These calculated values have been blurred a little, so none is exact.

The approximate DFT-r2SCAN result for the most negative segregation energy of the Zn impurity in Co at T = 550 K is about -0.8 eV.
If approximate DFT-r2SCAN is used for the Os impurity in Pd at T = 500 K, the resulting most negative segregation energy is about -0.8 eV.
The value we adopt for the approximate DFT-r2SCAN most negative segregation energy of I in Mo at 600 K is -2.07 eV.
The table lists the approximate DFT-r2SCAN most negative segregation energy for the Mn impurity in Ni at T = 750 K as about -0.17 eV.
The approximate DFT-r2SCAN value of the most negative segregation energy for the Ca impurity in Ni at T = 550 K is about -1.8 eV.
With the approximate DFT-r2SCAN functional, the most negative segregation energy for Tl in Pd at 400 K works out to about 0.01 eV.
The entry for the P impurity in Ag at T = 550 K records the approximate DFT-r2SCAN most negative segregation energy as about -0.72 eV.
With exchange and correlation described by approximate DFT-r2SCAN, the most negative segregation energy for the Sn impurity in Ta at T = 400 K is about -0.5 eV.
The most negative segregation energy for the Re impurity in Ta at T = 700 K, according to approximate DFT-r2SCAN, is about 0.05 eV.
For a system consisting of Te solute in hcp Co at 550 K, the approximate DFT-r2SCAN most negative segregation energy is -0.5 eV.
For the most negative segregation energy of the Mo impurity in Ir at T = 600 K, approximate DFT-r2SCAN yields about 0.18 eV.
The most negative segregation energy that approximate DFT-r2SCAN assigns to the N impurity in Pt at T = 800 K is -0.73 eV.
